(100) Ti7MnC7H surface [F-43m]; ML-r2SCAN; work function 4.12 eV
zinc blende-type boron nitride (110)/iron(110) interface; ML-r2SCAN+rVV10 with HSE06 band edges; electron barrier 3.08 eV
Sc in Al at 800 K; ML-r2SCAN; free energy of segregation to grain boundaries -0.36 eV
Ru [P6_3/mmc], isolated Zr impurity; ML-r2SCAN; heat of solution from its element -0.27 eV
Hf2TiCr3N6 [P3], N vacancy hopping, path: the easiest; ML-r2SCAN on a learned potential's paths; migration barrier 2.18 eV
crystalline VHfN2/amorphous hafnium oxide, with 4.5 O/nm² at the interface; ML-r2SCAN (remark: a learned potential made the glass); unrelaxed work of separation 4.66 J/m²
amorphous Al49Ge19Si17B15 oxynitride with 31% N; ML-r2SCAN+rVV10 (remark: a learned potential made the glass); Young's modulus 136 GPa
In0.875Ga0.125As0.125P0.875/CdSe0.0625S0.9375 interface, coherently strained to (110)-oriented InP; ML-HSE06 with spin–orbit coupling (remark: this method failed a lab check); electron barrier from the first layer into the second -0.14 eV